| Compound | Symmetry | Case | Method | ΔEf [eV] |
|---|---|---|---|---|
| Zn2Ba2Ge | C2/m | neutral zinc-site vacancy, at the Zn-rich extreme | ML-DFT-r2SCAN | 0.6 |
| Pt9Zr16 | F-43m | neutral platinum-site vacancy, at the Pt-rich extreme | ML-DFT-r2SCAN | 3.3 |
| TiNa2N2 | P-3m1 | neutral nitrogen-site vacancy, at the N-rich extreme | ML-DFT-r2SCAN | 2.2 |
| CuGa3O6 | Pna21 | neutral O vacancy, O-rich | ML-DFT-r2SCAN | 1.5 |
| Co16Mn6Sb7 | Fm-3m | neutral cobalt-site vacancy, at the Co-rich extreme | ML-DFT-r2SCAN | 0.0 |
| Hf3MgN4 | Pm-3m | neutral nitrogen-site vacancy, at the N-rich extreme | ML-DFT-r2SCAN | 4.1 |
| Ti4SrRbSi8O24 | C2/m | neutral oxygen-site vacancy, at the O-rich extreme | ML-DFT-r2SCAN | 5.6 |
| Ti3Ir2Ga | P4/mmm | neutral Ti vacancy, Ti-rich | ML-DFT-r2SCAN | 1.5 |
| Al2Zr6S | P2_1/c | neutral zirconium-site vacancy, at the Zr-rich extreme | ML-DFT-r2SCAN | 2.2 |
| Ba2LaTaO6 | C2/m | neutral O vacancy, O-rich | ML-DFT-r2SCAN | 6.8 |
| Ru6CoSi | P4/mmm | neutral ruthenium-site vacancy, at the Ru-rich extreme | ML-DFT-r2SCAN | 1.4 |
| ZnMn3 | Pm-3m | neutral manganese-site vacancy, at the Mn-rich extreme | ML-DFT-r2SCAN | 1.3 |
| Cr2PrGe2 | I4/mmm | neutral chromium-site vacancy, at the Cr-rich extreme | ML-DFT-r2SCAN | 1.2 |
| burnt lime (CaO) | P6_3/mmc | neutral oxygen-site vacancy, at the O-rich extreme | ML-DFT-r2SCAN | 7.0 |
| Hf2TeS | P6_3/mmc | neutral sulfur-site vacancy, at the S-rich extreme | ML-DFT-r2SCAN | 4.0 |
| zirconium orthogermanate (ZrGeO4) | Cmmm | neutral germanium-site vacancy, at the Ge-rich extreme | ML-DFT-r2SCAN | 10.4 |